| compound | space group | system | method | result |
|---|---|---|---|---|
| SrLaMg₂Cd₂AuS₇ | Pma2, no. 28 | at T = 300 K | ML-DFT-r2SCAN | lattice heat diffusivity 0.65 mm²/s |
| Cu₂Pd₄Al₃ | Cmce, no. 64 | - | ML-DFT-r2SCAN | interband ε_2 at 1.25 eV 25.6 |